To the reader: each result here is what a machine-learned model estimates the named functional would give, not a calculation or measurement. Some random noise has been added.

Property: best-site segregation energy (interface minus semiconductor interior); system: a single antimony atom replacing Si at the interface of NiGe on Si(111) (remark: an idealized interface); ML-DFT-r2SCAN value: about -0.6 eV.
The table lists the ML-DFT-HSE06 binding energy (positive if they attract) (between neutral defects) for interstitial W next to Nb substituting for Hf in ferroelectric orthorhombic HfO2 as 1.0 eV.
For Bi on Ge's site next to interstitial Pd in alpha-quartz GeO2 (P3121), the ML-DFT-HSE06 binding energy for neutral defects (positive means attraction) is 1.9 eV.
Density functional theory with ML-DFT-r2SCAN puts the relaxed separation energy per unit area for the In(101)/CoSi2(110) (fluorite type) stack with 5.0e14 chlorine atoms per square centimetre between the layers (remark: not checked against measurements) at about 0.67 J/m^2.
ML-DFT-HSE06 binding energy (positive if they attract) (between neutral defects) for Sr at the Ge position adjacent to Sb at the Si position in zincblende Si0.5Ge0.5 (modeled as an ordered alloy): about 2.0 eV.
Within ML-DFT-HSE06, the binding energy (positive if they attract) (between neutral defects) for a ruthenium substitutional next to a selenium substitutional (Ru_Si–Se_Si) in diamond cubic Si (No. 227) comes to about 1.62 eV.
The ML-DFT-HSE06 result for the association energy (neutral pair from neutral constituents, positive if bound) of a bromine-on-oxygen substitution adjacent to an iron-on-magnesium substitution (Br_O–Fe_Mg) in magnesium oxide (MgO) is 2.03 eV.
[ML-DFT-r2SCAN] The interface segregation energy for the amorphous AlLaO3/Ge(001) heterointerface hosting an extra molybdenum atom between lattice sites (remark: an idealized interface; a learned potential made the glass) is -1.11 eV.
If ML-DFT-r2SCAN is used for W(110)/ZrN(001) (rock salt type) with 4.8e14 manganese atoms per square centimetre between film and substrate (remark: not checked against measurements), the resulting work of adhesion (energy per area to part the interface into relaxed surfaces, leaving the impurity where the energy is lower) is about 2.7 J/m^2.
Note on aluminum occupying one Si site at the interface that Si(110) forms with Zn (remark: an idealized interface): interface segregation energy (referenced to the dopant inside the semiconductor, negative if the best interface site attracts it) with ML-DFT-r2SCAN is -0.88 eV.
Result for the F_i–Ru_i pair in zinc-blende Si0.5Ge0.5 (long-range-ordered alloy), ML-DFT-HSE06 level, binding energy (positive if they attract) (between neutral defects): 1.2 eV.
Using ML-DFT-HSE06, we find that the E_bind (neutral defects, energy released on pairing) for the Zn-Re pair (Zn_{i}–Re_{Si}) in elemental silicon-I is 3.31 eV.
The ML-DFT-HSE06 value of the pair binding energy (energy of the isolated neutral defects minus that of the neutral pair) for single-layer MoSe2 with an added sodium atom on top of the layer sitting right next to one sulfur atom in place of a host Se atom is about 0.8 eV.
